Machine-learning estimates for known or invented materials

## KLi2(OH)3 (space group P21/m)
ML-r²SCAN results
remark: without LO-TO splitting
highest optical phonon frequency at Γ: 3775 cm⁻¹